Properties predicted by machine learning for possibly hypothetical materials.

| Formula | Symmetry | System | Functional | Remark | Result |
|---|---|---|---|---|---|
| rhombohedral Li8TaV7O24 | R3 | vacancy-mediated Li self-diffusion, ion charge: 1, path: the easiest | ML-HSE06 on a learned potential's paths | - | migration barrier 0.9 eV |
| amorphous As24Te53Se23 | - | - | ML-r2SCAN+D3 | a learned potential made the glass | per-atom formation energy 0.1 eV atom⁻¹ |
| CaMg2N2 (0001) on ZnGa2O4 (100) | - | - | ML-r2SCAN+rVV10 with HSE06 band edges | - | barrier height for holes going from CaMg2N2 to ZnGa2O4 2.9 eV |
| orthorhombic Ag2(CrS3)F2 | Pnma | - | ML-r2SCAN+U | - | hole mass 1.6 mₑ |
| orthorhombic AgVO3·H2O | Pnma | O-site N (N_O) | ML-r2SCAN+rVV10 with HSE06 band edges | further charges may be stable | donor level (0/+1) above E_v 0.8 eV |
| amorphous gallium-silicon-antimony-selenium (12 at.% Ga, 11 at.% Si, 19 at.% Sb and 58 at.% Se) | - | - | ML-r2SCAN+D3 | a learned potential made the glass | per-atom formation energy -0.4 eV atom⁻¹ |
| orthorhombic calcium pyrotantalate (Ca2Ta2O7) | Imma | - | ML-r²SCAN | - | estimated bandgap 3.6 eV |
| amorphous germanium-arsenic-tellurium-selenium (19 at.% Ge, 32 at.% As, 32 at.% Te and 17 at.% Se) | - | - | ML-r2SCAN+D3 | a learned potential made the glass | per-atom formation energy 0.0 eV atom⁻¹ |
| ScOBr | C2/m | (100) surface, from the bulk band edges | ML-HSE06 | - | ionisation energy 7.9 eV |
| rhombohedral Co3B4O6F6 | R3 | - | ML-r2SCAN+U | - | electron band mass 41 mₑ |
| amorphous Si44B29Na27 oxide | - | - | ML-r2SCAN+rVV10 | a learned potential made the glass | modulus of elasticity in tension 43 GPa |
| hexagonal CaRhIn | P-62m | (20-21) face | ML-r²SCAN | - | work function 3.4 eV |
| tetragonal Ga3Co | P4/mmm | (112) face | ML-r²SCAN | - | γ_surf 0.8 J m⁻² |
| GdY3Si4O14 | C2 | - | ML-BEEF-vdW | - | estimated bandgap 4.0 eV |
| P-62m Yb3Si5(10-10) on P21/m ZrSe3(001) | - | - | ML-r2SCAN+rVV10 | this method failed a lab check | work of separation 1.3 J m⁻² |
| trigonal Rb2Si4O9 | P31m | - | ML-HSE06 | - | estimated bandgap 6.3 eV |